Estimates for ideal, clean interfaces

ML-estimated r2SCAN+rVV10 predicts that the C2/m Al₂O₃(100)/I4̄2d ZnSnP₂(100) interface has a work of separation (WoS) of 0.23 J/m2.